Task: estimate the ML-r2SCAN+rVV10 result for a Rh(100) [Fm-3m]/KCl(100) [Fm-3m] stack (remark: this method failed a lab check).
Answer: W<sub>sep</sub> 0.58 J/m^2

Task: estimate the ML-r2SCAN result for a MoW gate electrode on amorphous Al<sub>2</sub>O<sub>3</sub>, interfacial oxygen 7 nm⁻² (remark: a learned potential made the glass; this method failed a lab check).
Answer: effective workfunction Φ<sub>eff</sub> 4.84 eV

Task: estimate the ML-r2SCAN+rVV10 with HSE06 band edges result for Mg on the Cu site in copper tantalum telluride (Cu<sub>3</sub>TaTe<sub>4</sub>) (P-43m, no. 215) (defect formation energy minimized over growth conditions) (remark: further charges may be stable).
Answer: formation energy with the Fermi level at midgap 1.23 eV

Task: estimate the ML-r2SCAN with HSE06 band edges result for a native Y interstitial in yttrium vanadate (YVO<sub>4</sub>) (P2<sub>1</sub>/c, no. 14) (remark: further charges may be stable).
Answer: E(0/+1) - E<sub>VBM</sub> 3.91 eV

Task: estimate the ML-r2SCAN, quasi-harmonic to first order result for BaSrMg<sub>3</sub>Ni<sub>3</sub>O<sub>8</sub> (P4/mmm, no. 123).
Answer: α<sub>V</sub>/3 at room temperature (r2SCAN) 12.0 ppm/°C

Q: What does ML-r2SCAN with hybrid band edges give for the amorphous Ti<sub>0.8</sub>Y<sub>0.2</sub>O<sub>1.9</sub>–InAs interface (remark: a learned potential made the glass; this method failed a lab check)?
A: The ΔE<sub>c</sub> (Ti<sub>0.8</sub>Y<sub>0.2</sub>O<sub>1.9</sub> relative to InAs) is 2.15 eV.

Task: estimate the ML-HSE06 result for H2Si2O3 (R3m).
Answer: predicted electronic band gap 7.81 eV

Q: What does ML-r2SCAN give for amorphous Sc39Zr36Al25 oxide (remark: a learned potential made the glass)?
A: The static dielectric constant ε<sub>0</sub> is 18.8.